Within ML-r2SCAN+rVV10, the Si–C exchange defect in trigonal Si8C7ONH [P3m1, no. 156] (charge: 0) is found to have a formation energy of a close antisite pair of 5.60 eV.
The La–Ru exchange defect in hexagonal LaRuZn [P-62m, no. 189] (charge: 0) was studied in ML-DFT (r2SCAN), where its formation energy of a close antisite pair equals 2.23 eV.
Within ML-DFT (r2SCAN), the Au–Si exchange defect in orthorhombic Ca6Au2Si9 [Fmmm, no. 69] (charge: 0) is found to have a formation energy of a close antisite pair of 0.40 eV.
The Ga–Nb exchange defect in monoclinic Nb3Ga8 [C2/m, no. 12] (charge: 0) was studied in ML-DFT (r2SCAN), where its formation energy of a close antisite pair equals 2.60 eV.
Within ML-DFT (r2SCAN), the Ni–La exchange defect in trigonal La9Mg8Ni3Rh6 [P-3c1, no. 165] (charge: 0) is found to have a formation energy of a close antisite pair of 2.55 eV.
In and Sr on each other's sites in Sr2In2S5 [Ima2] (charge: 0) was studied in ML-DFT (r2SCAN), where its formation energy of a close antisite pair equals 1.56 eV.
The Mg–Li exchange defect in orthorhombic LiMgH3 [Pnma, no. 62] (charge: 0) was studied in ML-DFT (r2SCAN), where its formation energy of a close antisite pair equals 0.45 eV.
Within ML-DFT (r2SCAN), the cobalt–vanadium anti-site defect pair in orthorhombic VCoP [Pnma, no. 62] (charge: 0) is found to have a formation energy of a close antisite pair of 2.62 eV.
Within ML-r2SCAN+rVV10, Zn and Sr on each other's sites in Na2SrZn2S4 [C2/m] (charge: 0) is found to have a formation energy of a close antisite pair of 1.94 eV.
Al and Rh on each other's sites in ScRhAlSi2 [I-4m2] (charge: 0) was studied in ML-DFT (r2SCAN), where its formation energy of a close antisite pair equals 1.23 eV.
The Ru–Y exchange defect in hexagonal YRu3 [P63/mmc, no. 194] (charge: 0) was studied in ML-DFT (r2SCAN), where its formation energy of a close antisite pair equals 2.85 eV.
The Co–Ta exchange defect in tetragonal Ta2Co [I4/mcm, no. 140] (charge: 0) was studied in ML-DFT (r2SCAN), where its formation energy of a close antisite pair equals 2.80 eV.
Within ML-DFT (r2SCAN), Ag and Rh on each other's sites in AgRh2 [Fm-3m] (charge: 0) is found to have a formation energy of a close antisite pair of 0.04 eV.
Ta and Ti on each other's sites in TiTaN2 [P4/mmm] (charge: 0) was studied in ML-DFT (r2SCAN), where its formation energy of a close antisite pair equals -0.29 eV.
Within ML-DFT (r2SCAN), the Pd–Ti exchange defect in orthorhombic Ba4PdTi2O10 [Cmce, no. 64] (charge: 0) is found to have a formation energy of a close antisite pair of 0.88 eV.
Within ML-DFT (r2SCAN), Zn and Ta on each other's sites in TaZnP [Pnma] (charge: 0) is found to have a formation energy of a close antisite pair of 2.53 eV.
Ga and Sr on each other's sites in Sr14Ca4Ga2P5N4 [Cm] (charge: 0) was studied in ML-DFT (r2SCAN), where its formation energy of a close antisite pair equals 2.45 eV.
Zn and Au on each other's sites in Au3Zn2Ga2 [C2/m] (charge: 0) was studied in ML-DFT (r2SCAN), where its formation energy of a close antisite pair equals 0.25 eV.
The Y–Th exchange defect in orthorhombic Y3ThN4 [Cmmm, no. 65] (charge: 0) was studied in ML-DFT (r2SCAN), where its formation energy of a close antisite pair equals -0.27 eV.
Within ML-DFT (r2SCAN), the Fe–Zn exchange defect in cubic Fe3Zn [Pm-3m, no. 221] (charge: 0) is found to have a formation energy of a close antisite pair of 0.37 eV.
The Hf–Rh exchange defect in orthorhombic Hf2Rh5Ge [Pbam, no. 55] (charge: 0) was studied in ML-DFT (r2SCAN), where its formation energy of a close antisite pair equals 2.72 eV.
The Zn–Ge exchange defect in tetragonal Ba2ZnGe3O9 [P-421m, no. 113] (charge: 0) was studied in ML-r2SCAN+U, where its formation energy of a close antisite pair equals 1.70 eV.
Within ML-DFT (r2SCAN), the Pt–Ga exchange defect in tetragonal Sr2Pt3GaAl4 [P-4m2, no. 115] (charge: 0) is found to have a formation energy of a close antisite pair of 0.00 eV.
Within ML-DFT (r2SCAN), Zr and P on each other's sites in ZrP [I41md] (charge: 0) is found to have a formation energy of a close antisite pair of 7.71 eV.
Within ML-r2SCAN+U, the Tl–Ni exchange defect in monoclinic TlNi3O6 [C2/m, no. 12] (charge: 0) is found to have a formation energy of a close antisite pair of 1.89 eV.
Within ML-DFT (r2SCAN), Al and La on each other's sites in LaAlO3 [Pnma] (charge: 0) is found to have a formation energy of a close antisite pair of 7.72 eV.
Within ML-DFT (r2SCAN), the P–Ir exchange defect in tetragonal YIr4P4 [P42/n, no. 86] (charge: 0) is found to have a formation energy of a close antisite pair of 3.41 eV.
Within ML-DFT (r2SCAN), Rh and Ag on each other's sites in Ti2Ag11Rh2Au11 [I-43m] (charge: 0) is found to have a formation energy of a close antisite pair of 0.05 eV.
Within ML-DFT (r2SCAN), the Cu–Mn exchange defect in tetragonal MnCuAl [P4/nmm, no. 129] (charge: 0) is found to have a formation energy of a close antisite pair of 0.17 eV.
The Sb–Cr exchange defect in rhombohedral CrFe3Sb4 [R3m, no. 160] (charge: 0) was studied in ML-DFT (r2SCAN), where its formation energy of a close antisite pair equals 1.92 eV.
The Ag–S exchange defect in orthorhombic Ag47InS24 [Amm2, no. 38] (charge: 0) was studied in ML-r2SCAN+rVV10, where its formation energy of a close antisite pair equals 1.62 eV.
Within ML-r2SCAN+rVV10, the Cs–Ga exchange defect in rhombohedral CsCeGaP7 [R3, no. 146] (charge: 0) is found to have a formation energy of a close antisite pair of 2.97 eV.